ML estimates for known or invented materials.

Task: estimate the ML-r2SCAN+rVV10 result for TlSbP<sub>2</sub>S<sub>6</sub> (space group P2<sub>1</sub>) (remark: without LO-TO splitting).
Answer: highest-frequency Γ mode without LO–TO splitting 630 cm⁻¹

Task: estimate the ML-HSE06 + SOC result for In0.6875Ga0.3125P/Al0.3125Ga0.6875As0.625P0.375 on Si(110) (remark: this method failed a lab check).
Answer: band offset VBM(In<sub>0.6875</sub>Ga<sub>0.3125</sub>P) − VBM(Al<sub>0.3125</sub>Ga<sub>0.6875</sub>As<sub>0.625</sub>P<sub>0.375</sub>) 0.06 eV

Task: estimate the ML-r2SCAN+rVV10 result for a film of cubic BaTe(100) on t-HfO<sub>2</sub>(100) (remark: this method failed a lab check).
Answer: W<sub>sep</sub> 0.81 J/m²

Task: estimate the ML-r²SCAN result for the TaSr<sub>3</sub>O<sub>5</sub>(201) surface (space group P4/mbm).
Answer: work function Φ 2.51 eV